{"compound": "Co₂K₃O₅", "space_group": "Cmcm, orthorhombic", "method": "ML-r2SCAN+U", "J_s [T]": 0.000}
{"compound": "Mo₂WTe₄Se₂", "space_group": "P6̄m2, hexagonal", "method": "ML-r2SCAN+rVV10", "B/G": 1.38}
{"compound": "AgIn₂Cr₃Al₁₀", "space_group": "Pccm, orthorhombic", "method": "ML-DFT (r2SCAN)", "minimum Drude plasma frequency over polarization directions [eV]": 1.84}
{"compound": "PaRb₃F₈", "space_group": "I4/mmm, tetragonal", "method": "ML-r2SCAN+U shifted to the HSE06 gap", "static index of refraction (electronic only)": 1.479}
{"compound": "CsAgF4", "space_group": "I4/mcm", "method": "ML-hybrid DFT (HSE06)", "optical index n": 1.504}
{"compound": "Mn₂SiGeN₄", "space_group": "P31m, trigonal", "method": "ML-DFT (r2SCAN)", "transport spin polarization P_t [%]": 13}
{"compound": "Au₄Ba₃As₄", "space_group": "C2/m, monoclinic", "method": "ML-r2SCAN+rVV10", "bulk modulus (K) [GPa]": 61}
{"compound": "Zn₈Al₅CaSr₄", "space_group": "Pm, monoclinic", "method": "ML-DFT (r2SCAN)", "electronic DOS g(E_F) [per eV per atom]": 0.390}
{"compound": "amorphous Ta84Co10Al6", "method": "ML-DFT (r2SCAN)", "remark": "a learned potential made the glass", "average nearest-neighbor bond length [angstrom]": 2.935}
{"compound": "Fe₄InZn₃O₁₀", "space_group": "Cmm2, orthorhombic", "method": "ML-r2SCAN+U", "Θ_CW [K]": -331}
{"compound": "Sc₂Ca₃TeO₉", "space_group": "C2/m, monoclinic", "method": "ML-r2SCAN shifted to the HSE06 gap", "optical absorption edge at 10 μm⁻¹ (direct transitions only) [eV]": 5.88}
{"compound": "MnAgRbCl₄", "space_group": "P2₁/m, monoclinic", "method": "ML-r2SCAN+U+rVV10 shifted to the HSE06 gap", "static index of refraction (electronic only)": 1.75}